OsAsS [P21/c], neutral As vacancy, As-rich; ML-r²SCAN+rVV10; formation energy E_f: 4.22 eV
AgMgBi [Pnma], neutral vacant Mg site (VMg), Mg-rich; ML-r2SCAN meta-GGA; formation energy E_f: 0.64 eV